Machine-learning estimates for known or invented materials

* Fm-3m Ir(100) on P213 FeSi(100): ML-r²SCAN+rVV10 with HSE06 band edges (remark: this method failed a lab check) Schottky barrier Φ_n 0.8 eV